Estimated by a model fitted to DFT

With ML-r²SCAN+rVV10, we obtain for a cubic RuAl(110)/SiO$_2$(101) (P4$_1$2$_1$2) junction (remark: this method failed a lab check: work of separation) a work of interfacial separation of 2.36 J m⁻².
Calculations on a hexagonal MoTe$_2$(0001)/hexagonal LaBr$_3$(10$\bar{1}$0) junction with ML-r²SCAN+rVV10 yield a work of interfacial separation of 0.23 J m⁻².